Estimated by a model fitted to DFT

When F-43m BN(110) on R-3c LaAlO3(01-12) is calculated with estimated r2SCAN+rVV10, the work of separation is 1.3 J/m².
When tetragonal Pd4S (001) covered by orthorhombic CuTe (001) is calculated with estimated r2SCAN+rVV10, the work of separation is 1.63 J/m².
We ran estimated r2SCAN+rVV10 on tetragonal Sr2TiO4 (001) covered by trigonal La2O2S (01-11) and found that its work of separation is 0.97 J/m².
We ran estimated r2SCAN+rVV10 on cubic CaF2 (110) covered by hexagonal ZrB2 (11-20) (remark: this method failed a lab check: work of separation) and found that its work of separation is 1.06 J/m².
We ran estimated r2SCAN+rVV10 on a Pt3Sn (111)/scheelite-structured CaWO4 (112) stack (remark: this method failed a lab check: a work of adhesion's change between two substrates) and found that its work of separation is 0.66 J/m².
We ran estimated r2SCAN+rVV10 on Fd-3m LaMg2(100) on Fm-3m YSe(100) and found that its work of separation is 0.98 J/m².
When Cmcm InPO4(011) on F-43m AlP(100) is calculated with estimated r2SCAN+rVV10, the work of separation is 2.2 J/m².
We ran estimated r2SCAN+rVV10 on monoclinic Al2O3 (100) covered by monoclinic CaGa4O7 (100) and found that its work of separation is 1.53 J/m².
We ran estimated r2SCAN+rVV10 on cubic PbSe (100) covered by orthorhombic Ag2SeO4 (001) and found that its work of separation is 0.69 J/m².
When a Ce (001)/Li-terminated γ-LiAlO2-structured LiAlO2 (101) stack is calculated with estimated r2SCAN+rVV10 (remark: this method failed a lab check: a work of adhesion's change between two substrates), the work of separation is 1.05 J/m².
We ran estimated r2SCAN+rVV10 on a Cr (110)/N-terminated antiperovskite-structured Ti3AlN (111) stack (remark: this method has passed no lab check, and failed one on pairs that react) and found that its work of separation is 4.13 J/m².
We ran estimated r2SCAN+rVV10 on P63/mmc Li3As(10-10) on R-3m KErS2(10-14) and found that its work of separation is 0.59 J/m².
We ran estimated r2SCAN+rVV10 on Cmcm TiSi2(010) on Pmmn Ag3Sn(001) and found that its work of separation is 2.16 J/m².
When rhombohedral Ba2NF (10-14) covered by hexagonal WN (10-10) is calculated with estimated r2SCAN+rVV10 (remark: this method failed a lab check: work of separation), the work of separation is 1.12 J/m².
We ran estimated r2SCAN+rVV10 on Os(0001) on LiCl(001) (rock salt structure) (remark: this method failed a lab check: a work of adhesion's change between two substrates) and found that its work of separation is 0.44 J/m².
When columbite CaNb2O6 (010) covered by hexagonal ZrNi3 (10-10) is calculated with estimated r2SCAN+rVV10 (remark: this method failed a lab check: work of separation), the work of separation is 1.62 J/m².